Estimates, from a fitted model

Columns: ML-estimated dielectric constant; ML-estimated highest Raman-active frequency [cm⁻¹]; ML-estimated Debye temperature [K]
Sr(BrO3)2, 6.9 827 260
Ba3Sm2Cl2O5, 17 539 280
Ba0.62Eu0.38TiO3, 170 723 460
P2/c ZrMgV2O8, 16 911 500
Sr2PrNb2IO8, 27 849 340
R-3 TiCuO3, 19 741 490
KMgSbO4, 7.8 776 390
Y2LaBO6, 16 1088 460
NaTi2Sb0.05Bi0.95O6, 160 822 430
InCl3, 6.4 309 170
Fd-3m Mg0.97Cd0.1Ga1.94O4, 9 723 590
YZn4B3O10, 9 1278 480
Pnma Gd0.9Sm0.1CoO2.968, 19 673 480
Cs3Na3Cr2I3Cl9, 6.0 316 160
Sr4PrB0.9Bi2.1O10, 22 1026 300
CaPdO3, 15 635 490